At the ML-r²SCAN+rVV10 level, Sb2Se3(101) (Pnma) covered by InSe(0001) (P6_3/mmc) (remark: this method failed a lab check) shows a work of separation of 0.18 J/m².
According to ML-r²SCAN+rVV10, MgSiN2(010) (Pna2_1) covered by Co(110) (Fm-3m) (remark: this method failed a lab check) has a work of separation of 2.25 J/m².
According to ML-r²SCAN+rVV10, ZnSb2O6(100) (P4_2/mnm) covered by AuSn(10-10) (P6_3/mmc) (remark: this method failed a lab check) has a work of separation of 1.12 J/m².
At the ML-r²SCAN+rVV10 level, ZrRu(110) (Pm-3m) covered by CaCl2(110) (Pnnm) (remark: this method failed a lab check) shows a work of separation of 1.04 J/m².
According to ML-r²SCAN+rVV10, Au2O3(100) (Fdd2) covered by W2C(010) (Pbcn) (remark: this method failed a lab check) has a work of separation of 5.60 J/m².
At the ML-r²SCAN+rVV10 level, Rb2PtS2(001) (Immm) covered by Si(100) (Fd-3m) (remark: this method failed a lab check) shows a work of separation of 0.51 J/m².
At the ML-r²SCAN+rVV10 level, ZrC(100) (Fm-3m) covered by IrGe4(0001) (P3_121) (remark: this method failed a lab check) shows a work of separation of 2.33 J/m².
According to ML-r²SCAN+rVV10, P6/mmm TaB2(10-11) on Ama2 Sr2GeSe4(100) (remark: this method failed a lab check) has a work of separation of 0.72 J/m².
According to ML-r²SCAN+rVV10, FeSe2(010) (Pnnm) covered by Li2O(111) (Fm-3m) (remark: this method failed a lab check) has a work of separation of 0.38 J/m².
At the ML-r²SCAN+rVV10 level, BaS(100) (Fm-3m) covered by SrO(100) (Fm-3m) (remark: this method failed a lab check) shows a work of separation of 0.47 J/m².
At the ML-r²SCAN+rVV10 level, GaBO3(10-11) (R-3c) covered by Li(100) (Im-3m) (remark: this method failed a lab check) shows a work of separation of 1.98 J/m².
According to ML-r²SCAN+rVV10, Pmn21 Te2SO7(010) on P4/mmm Ba2Nb5O9(001) (remark: this method failed a lab check) has a work of separation of 0.99 J/m².
According to ML-r²SCAN+rVV10, TaRuSb(110) (F-43m) covered by TiN(100) (Fm-3m) (remark: this method failed a lab check) has a work of separation of 1.91 J/m².
At the ML-r²SCAN+rVV10 level, ZrO2(110) (P2_1/c) covered by AuSn4(110) (Ccce) (remark: this method failed a lab check) shows a work of separation of 0.77 J/m².
According to ML-r²SCAN+rVV10, As2Te3(001) (C2/m) covered by BaO(100) (Fm-3m), coincidence cell 2 (remark: this method failed a lab check) has a work of separation of 0.59 J/m².
According to ML-r²SCAN+rVV10, Nb2O5(001) (C2/c) covered by GeTe(111) (Fm-3m) (remark: this method failed a lab check) has a work of separation of 0.38 J/m².
According to ML-r²SCAN+rVV10, Fm-3m SrF2(110) on Fm-3m Mg2Sn(110), fit 2 (remark: this method failed a lab check) has a work of separation of 0.81 J/m².
At the ML-r²SCAN+rVV10 level, P-3m1 Sb2Te(0001) on P-3m1 PtS2(0001) (remark: this method failed a lab check) shows a work of separation of 0.34 J/m².
According to ML-r²SCAN+rVV10, WSe2(0001) (P6_3/mmc) covered by LiO(0001) (P6_3/mmc) (remark: this method failed a lab check) has a work of separation of 0.35 J/m².
According to ML-r²SCAN+rVV10, Cu(111) (Fm-3m) covered by ZrOS(110) (P2_13), coincidence cell 3 (remark: this method failed a lab check) has a work of separation of 1.40 J/m².
At the ML-r²SCAN+rVV10 level, La2O3(0001) (P-3m1) covered by ZnS(110) (F-43m), coincidence cell 2 (remark: this method failed a lab check) shows a work of separation of 0.93 J/m².
At the ML-r²SCAN+rVV10 level, F-43m ZnSe(110) on I-42d CuBS2(103) (remark: this method failed a lab check) shows a work of separation of 0.50 J/m².
According to ML-r²SCAN+rVV10, HfZrO4(110) (P-1) [baddeleyite (110)] covered by SnWO4(010) (Pnna) (remark: this method failed a lab check) has a work of separation of 1.06 J/m².
At the ML-r²SCAN+rVV10 level, Cu2ZnGeSe4(001) (I-42m) covered by CaS(100) (Fm-3m) (remark: this method failed a lab check) shows a work of separation of 0.73 J/m².